Mg$_2$OS [Pmmn, no. 59] by ML-DFT-r2SCAN => ion-clamped dielectric constant 4.2
K2CuV2O7 [P-421m] by ML-DFT-HSE06 => ion-clamped dielectric constant 3.0
Fr$_2$Sc$_4$TlC$_2$Cl$_7$ [Pc, no. 7] by ML-DFT-HSE06 => ion-clamped dielectric constant 4.3
SrZrN$_2$ [P4/nmm, no. 129] by ML-DFT-HSE06 => ion-clamped dielectric constant 5.9
ordered ZnSnSb$_{0.5}$P$_{1.5}$ [C2, no. 5] by ML-r²SCAN and r²SCAN+rVV10 => ion-clamped dielectric constant 12
Cs$_2$PbSn$_2$Se$_4$ [C2/m, no. 12] by ML-DFT-r2SCAN => optical dielectric constant calculated with r2SCAN 7.9
Sr$_2$LaSbO$_6$ [Pc, no. 7] by ML-DFT-r2SCAN => ion-clamped dielectric constant 3.8
Ga3O4(OH) [P-1] by ML-DFT-r2SCAN => optical dielectric constant calculated with r2SCAN 3.7